formula; space group; method; result
triclinic Sr₂Ti₂Ag₄Mo₆OsO₃₀; P-1, triclinic; ML-r2SCAN; E-modulus 55 GPa
orthorhombic Ac₂SbN; Pnma, orthorhombic; ML-r2SCAN+rVV10; elastic stiffness C66 29.0 GPa